A fitted model's guesses for possibly hypothetical materials.

Within ML-r²SCAN+rVV10, a dilute As dopant in elemental bismuth (No. 166) is found to have a heat of solution from its element of 0.29 eV.

non-crystalline IGTO (In:Ga:Sn = 46:41:13) was studied in ML-r²SCAN+rVV10 (remark: a learned potential made the glass), where its formation energy equals -1.86 eV/atom.

rhombohedral GeTe(11-20) on an InGaZnO4(11-20) substrate was studied in ML-r²SCAN+rVV10 (remark: this method failed a lab check), where its work of separation equals 0.84 J/m².

YGe(111) on a TiN(100) substrate was studied in ML-r²SCAN+rVV10 (remark: this method failed a lab check), where its work of separation equals 1.30 J/m².

AuCu on amorphous ZrO2 with 7 O/nm² between them was studied in ML-r²SCAN (remark: a learned potential made the glass), where its unrelaxed work of separation equals 2.90 J/m².

Within ML-r²SCAN+rVV10, Na3OCl(100) on a SrBi2Ta2O9(100) substrate (remark: this method failed a lab check) is found to have a work of separation of 1.69 J/m².

K0.5Ag0.5NbO3/KTa0.5Nb0.5O3 on PrScO3(001) was studied in an ML model of a dielectric-dependent hybrid+SOC (remark: this method failed a lab check), where its hole barrier from the first layer into the second equals 0.31 eV.

monolayer SnO/MoSi2(110) was studied in ML-r²SCAN+rVV10, where its unrelaxed work of separation equals 1.30 J/m².